# ML estimates for known or invented materials

[ML-r2SCAN] Mg7HgZn16S24 [Pm], (011) surface plane: ionization energy = 6.4 eV
[ML-r2SCAN] Li2SrSnSe4 [I-42m], (110) surface plane: ionization energy = 5.3 eV
[ML-r2SCAN+rVV10] K2Se5 (dipotassium pentaselenide) [P-3c1], (0001) surface plane: ionization energy = 4.2 eV
[ML-r2SCAN] CsTlSc2S4 [P-6m2], (11-22) surface: ionization energy = 4.4 eV